# Values estimated by a neural network for possibly hypothetical materials (not first-principles results)

We ran ML-r²SCAN+rVV10 on Ge and Se on each other's sites in SrGeTeSe (P-3m1) (charge: 0) and found that its swap energy ΔE_swap for two nearby atoms is 2.9 eV.
We ran ML-r²SCAN+rVV10 with HSE06 band edges on the AgMg (110)–InTaO4 (010) interface and found that its n-SBH is 1.4 eV.